These calculated values have been blurred a little, so none is exact

[approximate HSE06 hybrid DFT] diamond cubic Si [Fd-3m], Sb on Si's site next to interstitial H: E_bind (energy released on pairing) for Sb_Si[+] + H_i[+] ⇌ (Sb_Si–H_i)[2+] = -0.55 eV
[approximate HSE06 hybrid DFT] corundum (aluminum oxide), N dopant on an O site paired with a C dopant on an Al site (remark: C_Al–N_O(-6) can rearrange into a lower defect; C_Al–N_O(-6) has rearranged away from the named sites; some electrons of C_Al–N_O(-6) may be the host's own; C_Al–N_O(-6) may not be converged; the host may rearrange around C_Al–N_O(-6); the host may rearrange around C_Al(-3)): E_bind (energy released on pairing) for C_Al[3-] + N_O[-] + 2 e⁻ ⇌ (C_Al–N_O)[6-] = 0.21 eV
[approximate HSE06 hybrid DFT] wurtzite GaN [P63mc], C on N's site next to O on N's site: E_bind (energy released on pairing) for C_N[-] + O_N[+] ⇌ (C_N–O_N)[0] = 0.38 eV
[approximate HSE06 hybrid DFT] HfO2 [Pca21], N on O's site next to Ta on Hf's site: E_bind (energy released on pairing) for N_O[-] + Ta_Hf[+] ⇌ (N_O–Ta_Hf)[0] = 0.54 eV